# Approximate values from a learned model for known or invented materials

We ran ML-r2SCAN on orthorhombic intermetallic FeAu2 (No. 71) and found that its plasma energy is 5.73 eV.

We ran ML-r2SCAN on orthorhombic titanium nickel germanide Ti2Ni8Ge (No. 71) and found that its plasma energy is 2.56 eV.

When orthorhombic intermetallic Pt6ZnMg5 (No. 65) is calculated with ML-r2SCAN, the plasma energy is 6.76 eV.

We ran ML-r2SCAN on monoclinic barium magnesium germanide BaMg4Ge (No. 12) and found that its plasma energy is 3.27 eV.

We ran ML-r2SCAN on orthorhombic intermetallic HfCoAgPt (No. 43) and found that its plasma energy is 2.52 eV.

When trigonal intermetallic BaSrRu2Ga2 (No. 164) is calculated with ML-r2SCAN, the plasma energy is 2.83 eV.

We ran ML-r2SCAN on La3Ce3Ga18Pd10 (Pm) and found that its plasma energy is 2.73 eV.

When monoclinic tin rhodium antimonide SnRh3Sb2 (No. 12) is calculated with ML-r2SCAN, the plasma energy is 2.91 eV.

When tetragonal intermetallic CrPdTi2 (No. 123) is calculated with ML-r2SCAN, the plasma energy is 4.27 eV.

When orthorhombic La4As4PRu2Rh6 (No. 36) is calculated with ML-r2SCAN, the plasma energy is 2.11 eV.

When monoclinic Sc2Si2In (No. 12) is calculated with ML-r2SCAN, the plasma energy is 2.82 eV.

We ran ML-r2SCAN on tetragonal lanthanum palladium platinum antimonide LaPdPtSb2 (No. 129) and found that its plasma energy is 3.80 eV.

We ran ML-r2SCAN on tetragonal intermetallic Nb3Co3Cu11Pd3 (No. 123) and found that its plasma energy is 2.90 eV.

We ran ML-r2SCAN on rhombohedral intermetallic Zr2PdAl3 (No. 166) and found that its plasma energy is 3.51 eV.

We ran ML-r2SCAN on orthorhombic intermetallic Rh5PdGa6 (No. 71) and found that its plasma energy is 4.73 eV.

When hexagonal intermetallic SrInSn (No. 194) is calculated with ML-r2SCAN, the plasma energy is 1.46 eV.

We ran ML-r2SCAN on Cu3Ge4SbPt4W3 (P-3m1) and found that its plasma energy is 3.32 eV.

When HoCuGe (P63mc) is calculated with ML-r2SCAN, the plasma energy is 2.04 eV.

When orthorhombic AuGe3Ga4 (No. 38) is calculated with ML-r²SCAN+rVV10, the plasma energy is 4.66 eV.

When orthorhombic intermetallic CaLa4Ag5 (No. 63) is calculated with ML-r2SCAN, the plasma energy is 3.67 eV.

When orthorhombic intermetallic La3Ba4Ir4 (No. 71) is calculated with ML-r2SCAN, the plasma energy is 2.32 eV.

When Y5MgZn6 (Immm) is calculated with ML-r2SCAN, the plasma energy is 3.27 eV.

When Y8In2Ge (C2/m) is calculated with ML-r2SCAN, the plasma energy is 1.69 eV.

We ran ML-r2SCAN on tetragonal samarium gallium sulfide Sm5GaS4 (No. 87) and found that its plasma energy is 3.73 eV.

We ran ML-r2SCAN on monoclinic intermetallic Ca3IrPt7Rh (No. 11) and found that its plasma energy is 3.25 eV.

We ran ML-r²SCAN+U on PaSi2RuS2O2 (R3) and found that its plasma energy is 1.13 eV.

We ran ML-r2SCAN on monoclinic intermetallic Ca3Au2Sn4 (No. 12) and found that its plasma energy is 3.24 eV.

When triclinic intermetallic Pd4Au2Bi3 (No. 2) is calculated with ML-r2SCAN, the plasma energy is 4.17 eV.

When tetragonal intermetallic Sc3Pt2In (No. 123) is calculated with ML-r2SCAN, the plasma energy is 5.09 eV.

We ran ML-r²SCAN+rVV10, from the Fermi surface on monoclinic intermetallic PdZn2 (No. 12) and found that its directionally averaged Drude plasma energy is 7.12 eV.

We ran ML-r2SCAN on trigonal intermetallic Al6Cu4PdAu (No. 164) and found that its plasma energy is 6.40 eV.

We ran ML-r2SCAN on Ti2NbZn2Au12 (R-3) and found that its plasma energy is 3.02 eV.